Learned estimates of DFT results for real and hypothetical materials:

formula  theory  specific interfacial energy [J/m^2]
NbRh/CdTe(001) contact  ML-r2SCAN  0.79